# Learned estimates of DFT results for real and hypothetical materials

According to ML-HSE, Zr₅CrO₁₃ (P-1) has a static k value of 23.
At the ML-r²SCAN level, LiLuI₄ (I4₁/a) shows a static k value of 8.
At the ML-r2SCAN+rVV10 and HSE06 level, C18Na10Pb2CuS14 (P-1) shows a static k value of 11.
At the ML-r²SCAN level, Ca₄P₂Te (I4/mmm) shows a static k value of 22.